Crystal	Symmetry	Case	Method	Remark	Transition level above valence band (0/-1) [eV]
perovskite dysprosium orthochromite	-	Ca_Dy center	ML-r2SCAN+rVV10 with HSE06 band edges	further charges may be stable; 4f levels left out	0.72
Cl8Si6Sr	Imm2	Vac_Si center	ML-r2SCAN with HSE06 band edges	further charges may be stable	1.16
FeSSe	P213	N_S center	ML-r2SCAN+rVV10 with HSE06 band edges	further charges may be stable	1.00
Al2CdTe4	I-4	Si_Al center	ML-r2SCAN+rVV10 with HSE06 band edges	further charges may be stable	1.90
Al2B2CaO7	R-3c	Be_B center	ML-r2SCAN with HSE06 band edges	further charges may be stable	2.09
ordered Ga0.25Al0.75As	P-43m	Mn_Ga center	ML-r2SCAN with HSE06 band edges	further charges may be stable	0.44
O12Sc2SrTe4	P-1	Mg_Sc center	ML-r2SCAN with HSE06 band edges	further charges may be stable	0.99
Ga2GeN4Zn	I-42m	Li_Zn center	ML-HSE	further charges may be stable	0.38
H12K2N6Sn	R-3	Vac_K center	ML-DD-RSH-CAM	further charges may be stable	2.46
Ga5P3Se3	Pmm2	N_Se center	ML-HSE	further charges may be stable	0.30
indium monophosphide	F-43m	Mg_In center	ML-HSE	further charges may be stable	0.04
CsKLaO5Ta	P4/nmm	Vac_K center	ML-r2SCAN with HSE06 band edges	further charges may be stable	1.10
ordered AlSb0.75As0.25	P-43m	Mg_Al center	ML-r2SCAN+rVV10 with HSE06 band edges	further charges may be stable	0.06
Mg3S8V2	R-3m	N_S center	ML-HSE	further charges may be stable	0.54
chalcopyrite BeGeP2	-	Mg_Be center	ML-HSE	further charges may be stable	2.11
zinc metavanadate	C2/m	Si_Zn center	ML-r2SCAN with HSE06 band edges	further charges may be stable	3.40